# ML estimates for known or invented materials

TiC(100) (Fm-3m) contact on CuAlO2(01-12) (R-3m) by ML-r²SCAN+rVV10 with HSE06 band edges (remark: this method failed a lab check) -> electron Schottky barrier 1.96 eV
TaVAg6SeS7 (P-4m2), at 300 K by ML-DFT (r2SCAN) -> isotopically pure lattice thermal conductivity 1.19 W/(m·K)
Sn24Te76 glass by ML-r²SCAN with HSE06's shift (remark: a learned potential made the glass; this method failed a lab check) -> estimated optical band gap Eg from the Tauc plot 0.29 eV
β-Al0.5In0.25Ga1.25O3–β-(Al0.25Ga0.75)2O3 heterointerface, pseudomorphic on β-Al0.25In0.5Ga1.25O3(010) by an ML model of a dielectric-dependent hybrid + spin-orbit coupling (remark: this method failed a lab check) -> hole barrier from β-Al0.5In0.25Ga1.25O3 into β-Al0.5Ga1.5O3 0.00 eV
Eu2GdV4ReC20 (Pmc2_1) by ML-DFT (r2SCAN) -> G-modulus 83 GPa
Y2ZnSe4 (P6_3mc) by ML-DFT (r2SCAN) -> static εr 13.8
amorphous SiO2/HfO2 with a dipole layer of Te oxide (10.9×10¹⁴ cations/cm²) by ML-DFT (r2SCAN) (remark: a learned potential made the glass; this method failed a lab check; the HfO2 is largely crystalline) -> Vt shift -0.913 V
niobium (Im-3m), Y as a dilute alloying solute by ML-DFT (r2SCAN) -> heat of solution with respect to the pure elemental solute 1.49 eV
rutile-type SnO2(101) covered by Ni(001) by ML-r²SCAN+rVV10 with HSE06 band edges -> electron Schottky barrier 0.01 eV
HgSi2TeO8 (P1) by ML-hybrid DFT (HSE06) -> estimated bandgap 3.78 eV
TaRu4Al3 (Im-3m) by ML-DFT (r2SCAN) -> estimated bandgap 0.00 eV
Au8Zn3 (C2/m) by ML-DFT (r2SCAN) (remark: without LO-TO splitting) -> top zone-centre optical mode 179 cm^-1
1L-PtSe2 in contact with Nb2CS2 by ML-r²SCAN+rVV10 with HSE06 band edges (remark: this method failed a lab check) -> electron Schottky barrier 1.39 eV
Ac4CoO8 (Cmmm) by ML-r²SCAN+U -> estimated bandgap 1.22 eV
(P2O5)0.547(Ta2O5)0.162(HfO2)0.291 glass by ML-r²SCAN+rVV10 (remark: a learned potential made the glass) -> elastic modulus (E) 66 GPa
Cc Cu2SiSe3(010) on Pbcn CaNb2O6(110) by ML-r²SCAN+rVV10 (remark: this method failed a lab check) -> work of separation (WoS) 0.93 J/m²